formula  space group  method  result
F6 Ni3 V1  R-3m, No. 166  ML-r2SCAN+U and HSE06  ion-clamped dielectric constant 2.7
C2H9N4O5P  P-1  ML-r2SCAN and r2SCAN+rVV10  ion-clamped dielectric constant 2.5
MgZn3Te4  Pmn21  ML-r²SCAN  electronic contribution to the dielectric constant from r2SCAN 6.9
Hf1 O6 Pt1 Sr2  C2/m, No. 12  ML-HSE  ion-clamped dielectric constant 4.7
Ba2WO5  P4mm  ML-HSE06, on the structure from r2SCAN+U  high-frequency dielectric constant (HSE06) 3.5
Ag1 Cl1  P3_221, No. 154  ML-r²SCAN  electronic contribution to the dielectric constant from r2SCAN 4.4
RuOF2  Pm  ML-r2SCAN+rVV10 and HSE06  ion-clamped dielectric constant 7.3
O2 Sr1  Pa-3, No. 205  ML-r2SCANh  ion-clamped dielectric constant 2.7
Al1 Ba2 Bi1 O6  P-3m1, No. 164  ML-r²SCAN  electronic contribution to the dielectric constant from r2SCAN 4.5
Cu1 N2 O6  I4_1/a, No. 88  ML-HSE  ion-clamped dielectric constant 2.6
Ca1 O6 Ta2  P-3, No. 147  ML-HSE06, on the structure from r2SCAN  high-frequency dielectric constant (HSE06) 3.8
Ca2FePdH6  Cmce  ML-r²SCAN  ion-clamped dielectric constant 9
Al2 As2 Ge1 O12 Si1  Cmm2, No. 35  ML-r²SCAN  electronic contribution to the dielectric constant from r2SCAN 3.7
Ba3 Ge3 K6 Se14 Si1  P-1, No. 2  ML-r²SCAN  electronic contribution to the dielectric constant from r2SCAN 4.6
Cl2 S3 Zn4  Cmc2_1, No. 36  ML-HSEsol  ion-clamped dielectric constant 4.1
Ra2SiO4  P-3  ML-r²SCAN  ion-clamped dielectric constant 3.2
Ce1 O16 Th7  R-3m, No. 166  ML-HSE  ion-clamped dielectric constant 4.5
Ca1 Cs2 O6 Se2  R-3m, No. 166  ML-HSE  ion-clamped dielectric constant 2.8
AgPO3  P-1  ML-r²SCAN  ion-clamped dielectric constant 3.1
Mg2LaGaS5  P-1  ML-r2SCAN and r2SCAN+rVV10  ion-clamped dielectric constant 5.6
ZrSb2O7  C2/c  ML-r²SCAN  ion-clamped dielectric constant 4.3
Cs3PtH5  P4/mbm  ML-HSE  ion-clamped dielectric constant 3.1
Au3 B2 Be2 Lu1 O11  Pna2_1, No. 33  ML-r²SCAN  ion-clamped dielectric constant 4.6
Ca23PaIn3N20  P63/mcm  ML-r²SCAN  electronic contribution to the dielectric constant from r2SCAN 5.7